These calculated values have been blurred a little, so none is exact

| Formula | Symmetry | Case | Method | Remark | Result |
|---|---|---|---|---|---|
| θ-Al₂O₃ | No. 12 | Ga on the Al site paired with an Al monovacancy | approximate HSE06 hybrid DFT | Ga_Al–v_Al(-3) may not be converged | (-2/-3) defect level above the top of the valence band 2.44 eV |
| monoclinic O₂Zr | No. 14 | O interstitial | approximate HSE06 hybrid DFT | - | (+2/0) defect level above the top of the valence band 1.52 eV |
| monoclinic HfO2 | P21/c | Si on Hf's site next to Ti on Hf's site | approximate HSE06 hybrid DFT | - | (+1/0) defect level above the top of the valence band 0.61 eV |
| w-AlN | - | Mn on the Al site | approximate HSE06 hybrid DFT | - | (+1/0) defect level above the top of the valence band 1.11 eV |